# Values estimated by a neural network for real and hypothetical materials (not simulated directly)

According to ML-r²SCAN, a Sr3Ti/a-HfO2 gate stack (remark: a learned potential made the glass; this method failed a lab check) has an EWF of 3.25 eV. According to ML-r²SCAN, a Be3Ru/a-ZrO2 gate stack (remark: a learned potential made the glass; this method failed a lab check) has an EWF of 3.76 eV. At the ML-r²SCAN level, crystalline Sc3ZrN4 on amorphous HfO2 (remark: a learned potential made the glass; this method failed a lab check) shows an EWF of 3.57 eV. At the ML-r²SCAN level, a crystalline VZr/a-ZrO2 gate stack, interfacial oxygen 2 nm⁻² (remark: a learned potential made the glass; this method failed a lab check) shows an EWF of 3.54 eV. At the ML-r²SCAN level, Cr3Mo on amorphous ZrO2 with 4.5 O/nm² between them (remark: a learned potential made the glass; this method failed a lab check) shows an EWF of 4.21 eV. According to ML-r²SCAN, crystalline TiAlN2 on amorphous Al2O3 with 2 O/nm² between them (remark: a learned potential made the glass; this method failed a lab check) has an EWF of 3.83 eV. According to ML-r²SCAN, LaPt on amorphous HfSiO4 (remark: a learned potential made the glass; this method failed a lab check) has an EWF of 3.75 eV. At the ML-r²SCAN level, a crystalline Nb3Mg/a-HfO2 gate stack, interfacial oxygen 4.5 nm⁻² (remark: a learned potential made the glass; this method failed a lab check) shows an EWF of 3.70 eV. At the ML-r²SCAN level, an AgRu/a-HfO2 gate stack (remark: a learned potential made the glass; this method failed a lab check) shows an EWF of 4.02 eV. At the ML-r²SCAN level, a Zr3Pt/a-HfSiO4 gate stack (remark: a learned potential made the glass; this method failed a lab check) shows an EWF of 3.90 eV. According to ML-r²SCAN, a crystalline MoZrC2/a-Al2O3 gate stack, interfacial oxygen 7 nm⁻² (remark: a learned potential made the glass; this method failed a lab check) has an EWF of 4.62 eV. According to ML-r²SCAN, a RuTi/a-Al2O3 gate stack, interfacial oxygen 7 nm⁻² (remark: a learned potential made the glass; this method failed a lab check) has an EWF of 4.45 eV. According to ML-r²SCAN, a largely disordered IrPb/a-Al2O3 gate stack, interfacial oxygen 2 nm⁻² (remark: a learned potential made the glass; this method failed a lab check) has an EWF of 4.53 eV. At the ML-r²SCAN level, RuW on amorphous Al2O3 (remark: a learned potential made the glass; this method failed a lab check) shows an EWF of 4.25 eV. At the ML-r²SCAN level, an Al3Au/a-ZrO2 gate stack (remark: a learned potential made the glass; this method failed a lab check) shows an EWF of 3.62 eV. According to ML-r²SCAN, crystalline Mo3AlC4 on amorphous HfO2 (remark: a learned potential made the glass; this method failed a lab check) has an EWF of 4.03 eV. According to ML-r²SCAN, a Rh3Ta/a-ZrO2 gate stack (remark: a learned potential made the glass; this method failed a lab check) has an EWF of 4.44 eV. According to ML-r²SCAN, a Ni3Ca/a-HfO2 gate stack (remark: a learned potential made the glass; this method failed a lab check) has an EWF of 3.48 eV. According to ML-r²SCAN, Ba3Ti on amorphous ZrO2 with 2 O/nm² between them (remark: a learned potential made the glass; this method failed a lab check) has an EWF of 3.46 eV. According to ML-r²SCAN, largely disordered BeZr on amorphous HfO2 with 4.5 O/nm² between them (remark: a learned potential made the glass; this method failed a lab check) has an EWF of 3.55 eV. According to ML-r²SCAN, a crystalline BaNb/a-HfO2 gate stack (remark: a learned potential made the glass; this method failed a lab check) has an EWF of 3.27 eV. At the ML-r²SCAN level, a crystalline NiW/a-ZrO2 gate stack, interfacial oxygen 4.5 nm⁻² (remark: a learned potential made the glass; this method failed a lab check) shows an EWF of 4.38 eV. According to ML-r²SCAN, Ga3Cu on amorphous HfO2 (remark: a learned potential made the glass; this method failed a lab check) has an EWF of 3.88 eV. At the ML-r²SCAN level, an Al3Mo/a-SiO2 gate stack (remark: a learned potential made the glass; this method failed a lab check) shows an EWF of 4.00 eV.